Ag5Se (C2/m) / ML-DFT-r2SCAN / vl 3.40 km/s